Calculated results with some random noise added

- monoclinic hafnium oxide [P2₁/c], In_Hf–F_O center: approximate HSE binding energy (positive if they attract) (F_O(+1) + In_Hf(-1) → F_O–In_Hf(0)) 0.46 eV
- HfZrO₄ (HZO) [Pc], Y_Zr–Ga_Hf center, atomically ordered alloy: approximate HSE binding energy (positive if they attract) (Ga_Hf(0) + Y_Zr(0) → Ga_Hf–Y_Zr(0)) 1.33 eV